Estimated by a model fitted to DFT

With ML-HSE06, we obtain for the nearest-neighbour configuration of the S_Se substitutional defect and P substituting for W in bulk 2H-WSe2 a Fermi-level-dependent binding energy at the conduction band's bottom of 0.08 eV.
Calculations on a complex of Cu on the Hf site and a W atom occupying a Hf site in baddeleyite-type HfO2 with estimated HSE06 yield an energy released by the reaction Cu_Hf(0) + W_Hf(+2) → Cu_Hf–W_Hf(+2) of 0.4 eV.
Calculations on Y occupying one In site with Mo at a site normally held by In as its nearest neighbour in bixbyite In2O3 with ML-estimated HSE06 yield a pair binding energy for a Fermi level at mid-gap of 0.11 eV.
Calculations on the Be_Si-Lu_Si complex in alpha-quartz SiO2 with ML-HSE06 yield a binding energy of the -1 complex of 2.02 eV.
Calculations on substitutional F on the C site next to one Pd atom in place of a host C atom in 4H-SiC with estimated HSE06 yield a stabilization energy of the pair in F_C(+1) + Pd_C(-1) → F_C–Pd_C(0) of 1.9 eV.
With estimated HSE06, we obtain for a complex of N at an O site and a Co interstitial in β-Ga2O3 a binding energy for all-neutral constituents of 2.38 eV.
Calculations on a nearest-neighbor pair of a Cu interstitial and a Zr atom occupying an Al site in α-Al2O3 with estimated HSE06 yield a complex binding energy for total charge 0 of 1.8 eV.
With surrogate HSE06, we obtain for a single P atom replacing Mg adjacent to one Y atom in place of a host Mg atom in MgO (Fm-3m) a binding energy (positive if they attract) (P_Mg(-2) + Y_Mg(0) → P_Mg–Y_Mg(-2)) of 1.95 eV.
Calculations on an extra Co atom between lattice sites adjacent to the Si_Al substitutional defect in wurtzite AlN with estimated HSE06 yield an energy lowering upon pairing, Si_Al(-1) + Co_i(-1) → Si_Al–Co_i(-2) of 1.22 eV.
With surrogate HSE06, we obtain for a nearest-neighbor pair of an extra, interstitial potassium atom and an extra, interstitial copper atom in silicon a pair binding energy at total charge +1 of 0.19 eV.
Calculations on the nearest-neighbour pair of the P_Si substitutional defect and one Hf atom in place of a host Si atom in β-Si3N4 with surrogate HSE06 yield an energy lowering upon pairing, Hf_Si(0) + P_Si(-1) → Hf_Si–P_Si(-1) of 1.05 eV.
Calculations on the Cd_Sn-In_Sn pair in rutile SnO2 (P42/mnm) with ML-predicted HSE06 yield a binding energy of the complex formed via Cd_Sn(0) + In_Sn(-1) → Cd_Sn–In_Sn(-1) of 0.41 eV.